Q: What does ML-r2SCAN give for monoclinic LaPr2Al4Sb9Rh4 in C2?
A: The reflectance at 450 nm is 49.4 %.

Task: estimate the ML-r2SCAN result for monoclinic strontium magnesium tungstate in P21/c.
Answer: r2SCAN band gap without spin-orbit coupling 3.53 eV

Task: estimate the ML-r2SCAN result for rhombohedral Sc3ZrTiFe5 in R3m.
Answer: atomisation energy per atom 4.71 eV/atom

Q: What does ML-DD-r2SCANH with spin-orbit coupling give for monoclinic Be2Al2Se5 in P21?
A: The smallest vertical gap relative to the band gap Eg, both from DD-r2SCANH is 0.058 eV.

Task: estimate the ML-r2SCAN result for orthorhombic SrZn5Au7 in Imm2.
Answer: DOS at EF 0.293 per eV per atom

Task: estimate the ML-r2SCAN result for orthorhombic Ba4La2Al2Zn9Hg in Pca21.
Answer: R at the reflectance dip 52.1 %

Task: estimate the ML-r2SCAN+rVV10 result for a-Zn25Te32Se43 (at.%) (remark: a learned potential made the glass).
Answer: mean coordination number 2.9

Q: What does ML-r2SCAN shifted to the HSE06 gap give for monoclinic disodium disilicate in P21/c?
A: The Δn(λ → ∞) is 0.0113.

Q: What does ML-r2SCAN, against HSE06's band edges give for interstitial Zn in BeSiN2 in Pmc21?
A: The depth of the deepest CTL from the closest band edge is 2.03 eV.

Task: estimate the ML-r2SCAN with spin–orbit coupling result for monoclinic In2Ba4O6(CO3) in Cm.
Answer: spin-splitting parameter α of the valence band 0.0805 eV Å

Q: What does ML-r2SCAN give for tetragonal YN4As2 in P42/mnm?
A: The imaginary part of the interband dielectric function at 1.25 eV is 2.68.

Q: What does ML-r2SCAN give for rhombohedral Mg4AuGa in R-3m?
A: The stiffness matrix element C12 is 39 GPa.

Task: estimate the ML-r2SCAN+rVV10 result for CdGa6Hg3Te13 in P2/c (at 300 K).
Answer: κ_lat (grain size 100 nm) 0.46 W/(m·K)

Q: What does ML-r2SCAN give for monoclinic SnN2O4 in P21/c?
A: The vibrational contribution to the free energy at 1000 K is -233 meV/atom.

Q: What does ML-r2SCAN+U give for tetragonal LaW8O24 in I4/mmm?
A: The smallest intraband plasma frequency is 1.82 eV.

Q: What does ML-r2SCAN give for trigonal Sc3GaO4 in P-3?
A: The volume per atom is 13.2 Å3/atom.